Learned estimates of DFT results for possibly hypothetical materials (not simulated directly):

ML-DFT (r2SCAN) predicts that Cs3Li6Cl2F7 [Pmmm] has a m_e* of 0.55 m₀.
ML-r2SCAN+rVV10 predicts that Cu3Au (111) on Si3N4 (0001) (β-silicon nitride type) (remark: this method failed a lab check) has a reversible work per unit area to separate the interface into two free surfaces of 1.56 J m-2.